Estimates, from a fitted model

For each compound: ML-estimated Debye temperature [K]; ML-estimated shear modulus [GPa]; ML-estimated thermal conductivity [W/(m K)]
MnSe₄Ni₂ [Fd-3m, cubic]: 251 28 4.22
Ba₂TaSSe₆: 179 16 0.60
CoZnAsF: 314 39 8.4
SrSi₃Co [I4mm, tetragonal]: 436 58 21.2
Tb(MnGe)₂: 341 55 4.33
BaAl₅Pt₂: 329 50 20.5
Ga13V: 255 30 18.9
CaYAgO₃: 352 40 3.42
ZnGeSb₂: 259 29 7.4
EuOs4P12: 466 100 7.1
Zr5BSn3: 351 79 12.1
CrSF: 385 35 7.1
LaCu₀.₄Te₁.₇S₀.₃: 220 27 0.94
Cr0.5Fe1.5As: 335 57 3.47
CdSi: 266 27 24.3
BaNa₀.₄GdAg₀.₆Te₃: 175 20 0.65
Sn₀.₀₄₇₆Au₂Pb₀.₉₀₃₄ [Fd-3m, cubic]: 136 21 17.8
Ca₂Ti₄O: 393 45 4.73
PrB₄Ir₄: 332 90 10.6
SbRu₃: 309 90 17.0
Dy₆VTe₂: 200 32 1.41
K₁.₁₄Fe₀.₉₈Si₀.₈₆Ga₀.₀₁₄: 237 13 3.30
TmBi₂Cu₂S₂O₄: 251 39 1.34
Sr₃Ru₂Se₇ [Cmc2₁, orthorhombic]: 206 21 0.98